Machine-learning estimates, not calculations

Task: estimate the estimated r2SCAN+rVV10 result for LaZn5(0001) (P6/mmm)/NdCd(110) (Pm-3m).
Answer: work of separation W_sep 2.27 J/m^2

Task: estimate the estimated r2SCAN+rVV10 result for Nb2GaC(0001) (P63/mmc)/Cs2S(100) (Pnma) (remark: this method failed a lab check: work of separation).
Answer: work of separation W_sep 0.66 J/m^2

Q: What does estimated r2SCAN+rVV10 give for SrGa4(112) (I4/mmm)/GeO2(100) (P42/mnm) (remark: this method failed a lab check: work of separation)?
A: The work of separation W_sep is 0.8 J/m^2.

Q: What does estimated r2SCAN+rVV10 give for Fm-3m Au(110) on Fm-3m KCl(100) (remark: this method failed a lab check: work of separation)?
A: The work of separation W_sep is 0.42 J/m^2.

Q: What does estimated r2SCAN+rVV10 give for Pm-3m ScAl3(110) on Fd-3m HfMo2(100)?
A: The work of separation W_sep is 3.75 J/m^2.

Task: estimate the estimated r2SCAN+rVV10 result for Pm-3n Mo3Ga(110) on Fm-3m Co2MnSi(110).
Answer: work of separation W_sep 4.44 J/m^2

Task: estimate the estimated r2SCAN+rVV10 result for SrRuO3(010) (Pnma)/K2Se3(010) (Cmc21) (remark: this method failed a lab check: work of separation).
Answer: work of separation W_sep 1.28 J/m^2

Q: What does estimated r2SCAN+rVV10 give for P63/mmc Ta2AlC(0001) on Fm-3m NaCl(110) (remark: this method failed a lab check: work of separation)?
A: The work of separation W_sep is 0.71 J/m^2.

Task: estimate the estimated r2SCAN+rVV10 result for Pt6Si5(001) (P21/m)/HfTe2(0001) (P-3m1).
Answer: work of separation W_sep 0.83 J/m^2

Task: estimate the estimated r2SCAN+rVV10 result for Pt3Si(10-1) (C2/m)/Ta4AlC3(0001) (P63/mmc).
Answer: work of separation W_sep 4.56 J/m^2

Task: estimate the estimated r2SCAN+rVV10 result for YRh2(110) (Fd-3m)/PrPt2(110) (Fd-3m).
Answer: work of separation W_sep 4.22 J/m^2

Q: What does estimated r2SCAN+rVV10 give for I4/mmm TiH2(101) on Pbcn Mo2C(010)?
A: The work of separation W_sep is 3.43 J/m^2.

Task: estimate the estimated r2SCAN+rVV10 result for a film of Rh(111) on Y2O3(110) (remark: this method failed a lab check: a work of adhesion's change between two substrates).
Answer: work of separation W_sep 2.03 J/m^2

Q: What does estimated r2SCAN+rVV10 give for NiSi(111) (Pnma)/YSb(100) (Fm-3m)?
A: The work of separation W_sep is 2.01 J/m^2.

Q: What does estimated r2SCAN+rVV10 give for V(100) (Im-3m)/YPt3(100) (Pm-3m)?
A: The work of separation W_sep is 6.52 J/m^2.

Q: What does estimated r2SCAN+rVV10 give for BaZrO3(100) (Pm-3m)/PtAs2(100) (Pa-3)?
A: The work of separation W_sep is 0.96 J/m^2.

Q: What does estimated r2SCAN+rVV10 give for Pm-3m YZn(100) on P-3m1 BaMg2Bi2(0001) (remark: this method failed a lab check: work of separation)?
A: The work of separation W_sep is 1.67 J/m^2.

Q: What does estimated r2SCAN+rVV10 give for BaNbO3(100) (Pm-3m)/Ag2O(100) (Pn-3m) (remark: this method failed a lab check: work of separation)?
A: The work of separation W_sep is 3.26 J/m^2.

Task: estimate the estimated r2SCAN+rVV10 result for Pm-3m Ti3AlC(111) on Imm2 Cu2GeTe3(010).
Answer: work of separation W_sep 2.25 J/m^2

Q: What does estimated r2SCAN+rVV10 give for NbC(100) (Fm-3m)/AgAlS2(103) (I-42d) (remark: this method failed a lab check: work of separation)?
A: The work of separation W_sep is 0.97 J/m^2.

Q: What does estimated r2SCAN+rVV10 give for Pd(100) (Fm-3m)/PrOCl(001) (P4/nmm) (remark: this method failed a lab check: work of separation)?
A: The work of separation W_sep is 0.75 J/m^2.

Q: What does estimated r2SCAN+rVV10 give for Cr(100) (Im-3m)/Pb2ZrTiO6(110) (I4mm) [perovskite (100)] (remark: this method failed a lab check: work of separation)?
A: The work of separation W_sep is 2.29 J/m^2.

Task: estimate the estimated r2SCAN+rVV10 result for RuSb2(010) (Pnnm)/ZnTe(110) (F-43m).
Answer: work of separation W_sep 0.97 J/m^2

Task: estimate the estimated r2SCAN+rVV10 result for AuSn4(010) (Ccce)/CaO(100) (Fm-3m) (remark: this method failed a lab check: work of separation).
Answer: work of separation W_sep 0.66 J/m^2

Q: What does estimated r2SCAN+rVV10 give for Cu(111) (Fm-3m)/TbZn(111) (Pm-3m)?
A: The work of separation W_sep is 2.71 J/m^2.

Task: estimate the estimated r2SCAN+rVV10 result for LaPb3(100) (Pm-3m)/K(100) (Im-3m).
Answer: work of separation W_sep 0.74 J/m^2

Task: estimate the estimated r2SCAN+rVV10 result for Im-3m V(110) on Pm-3m Ni3Si(111).
Answer: work of separation W_sep 5.1 J/m^2

Task: estimate the estimated r2SCAN+rVV10 result for ScAs(100) (Fm-3m)/Ir3Si(110) (I4/mcm).
Answer: work of separation W_sep 3.7 J/m^2

Task: estimate the estimated r2SCAN+rVV10 result for P-6m2 WC(11-20) on I4/mmm In(001).
Answer: work of separation W_sep 2.41 J/m^2

Q: What does estimated r2SCAN+rVV10 give for P6/mmm TiB2(0001) on R-3 CaSnO3(01-12) (remark: this method failed a lab check: work of separation)?
A: The work of separation W_sep is 3.14 J/m^2.

Task: estimate the estimated r2SCAN+rVV10 result for a film of K(110) on LaGaO3(120) (remark: this method failed a lab check: a work of adhesion's change between two substrates).
Answer: work of separation W_sep 0.76 J/m^2

Task: estimate the estimated r2SCAN+rVV10 result for Tm(10-11) (P63/mmc)/SiTe2(0001) (P-3m1).
Answer: work of separation W_sep 2.79 J/m^2